{"compound": "amorphous Y55Ti27La18 oxide", "method": "ML-r2SCAN+rVV10", "remark": "a learned potential made the glass", "modulus of elasticity [GPa]": 107}
{"compound": "YNiAl", "space_group": "Pnma", "method": "ML-r²SCAN", "plasma frequency [eV]": 3.26}